Machine-learning estimates, not calculations

Calculations on a K_Si substitution paired with the O vacancy in α-quartz SiO2 in P3221 with ML-estimated HSE06 yield a binding energy when E_F lies at the valence band's top of 2.83 eV.
With ML-predicted HSE06, we obtain for an Al atom occupying a Zr site paired with a Se_O substitution in monoclinic ZrO2 in P21/c (remark: shallow levels aren't counted) a transition level above valence band (+5/+3) of 0.64 eV.
Calculations on C occupying one Ti site as a nearest neighbour of Na substituting for Sr in tetragonal SrTiO3 in I4/mcm with surrogate HSE06 yield a binding energy (Fermi level at mid-gap) of 0.02 eV.
Calculations on the Hf vacancy in the first coordination shell of N on the O sublattice in monoclinic HfO2 in P21/c with ML-predicted HSE06 yield a binding energy (positive if they attract) (between neutral defects) of 4.17 eV.
With estimated r2SCAN, we obtain for the -1 state of P atom at an interstitial site in Ge (diamond-cubic) a migration barrier of 0.62 eV.
With surrogate HSE06, we obtain for a K_i interstitial beside a Ga atom occupying a F site in cubic CaF2 (remark: shallow levels aren't counted) a +1/0 charge-state transition energy above the VBM of 5.09 eV.
Calculations on N at a site normally held by C with the K_i defect as its nearest neighbour in 4H-SiC with surrogate HSE06 yield a binding energy (positive if they attract) (Fermi level at the valence band's top) of -0.48 eV.
With ML-estimated r2SCAN, we obtain for Au atom at an interstitial site carrying total charge -1 in LiTaO3 in R3c (rhombohedral) a migration barrier of 1.09 eV.
With ML-HSE06, we obtain for Li on In's site next to Nb on Zn's site in InGaZnO4 in P2/m (an ordered alloy) (remark: shallow levels aren't counted) a transition level above valence band (+1/0) of 2.78 eV.
With ML-predicted HSE06, we obtain for the 1NN complex of Pd occupying one Si site with one Pd atom in place of a host Si atom in silicon (remark: shallow levels aren't counted) a ε(-1/-2) referenced to the valence band edge of 1.06 eV.
With ML-predicted HSE06, we obtain for a complex of Ca at an In site and substitutional N on the O sublattice in bixbyite In2O3 a binding energy (attraction positive) for Ca_In(-1) + N_O(+3) → Ca_In–N_O(+2) of 1.87 eV.
With ML-predicted HSE06, we obtain for the Li-on-Zn substitution with the P_Te substitutional defect as its nearest neighbour in zinc-blende ZnTe (remark: shallow levels aren't counted) a transition level above valence band (-1/-2) of 0.2 eV.
Calculations on a defect pair of C replacing Al and vanadium in an interstitial position in θ-Al₂O₃ with ML-HSE06 yield a pair binding energy for C_Al⁻ + vanadiumᵢ⁺ -> (C_Al-vanadiumᵢ)⁰ (energy cost of separating the pair) of 3.34 eV.
Calculations on a C vacancy beside a Ge_C substitution in C in Fd-3m with ML-HSE06 yield a binding energy in the neutral charge state of 6.32 eV.
Calculations on a complex of C in place of one Ce atom and a Ca_Ce substitution in ceria (CeO2) in Fm-3m with ML-estimated HSE06 (remark: shallow levels aren't counted) yield a +1/0 level below the conduction band minimum of 2.67 eV.
With ML-predicted HSE06, we obtain for Zn substituting for Ga next to the C_i defect in beta-Ga2O3 in C2/m (remark: shallow levels aren't counted) a +3/+1 level, VBM-referenced of 0.44 eV.
With ML-HSE06, we obtain for F on Te's site next to a vacancy of Te in zinc-blende CdTe (remark: shallow levels aren't counted) a transition level above valence band (+3/+1) of 0.82 eV.
Calculations on a complex of C on the S site and a Si atom occupying a Zn site in zinc-blende ZnS in F-43m with ML-estimated HSE06 yield a stabilization energy of the pair in C_S(0) + Si_Zn(+2) → C_S–Si_Zn(+2) of 0.75 eV.
Calculations on an extra C atom between lattice sites with the Be interstitial as its nearest neighbour in zinc-blende SiGe (an ordered alloy) with surrogate HSE06 (remark: shallow levels aren't counted) yield a transition level above valence band (+1/0) of 0.07 eV.
With surrogate HSE06, we obtain for a single B atom replacing Sn next to one Zr atom in place of a host Sn atom in α-SnO in P4/nmm (remark: shallow levels aren't counted) a transition level above valence band (0/-1) of 0.43 eV.
Calculations on a single S atom replacing O in the first coordination shell of Be substituting for Ge in rutile GeO2 with ML-HSE06 (remark: shallow levels aren't counted) yield a thermodynamic +4/+2 level above the valence band of 0.99 eV.
With surrogate r2SCAN, we obtain for Mg_N bound to a nearest-neighbour N vacancy in WC-type TaN a migration enthalpy of 4.63 eV.
Calculations on an Y_Hf substitution beside substitutional tellurium on the oxygen sublattice in HfZrO4 in Pc (an ordered alloy) with estimated HSE06 yield a charge-conserving binding energy for Te_O(0) + Y_Hf(-1) → Te_O–Y_Hf(-1) of 0.2 eV.
Calculations on the Nb_Mg-N_i complex in periclase (MgO) with ML-estimated HSE06 yield a binding energy, neutral complex from neutral partners of 3.53 eV.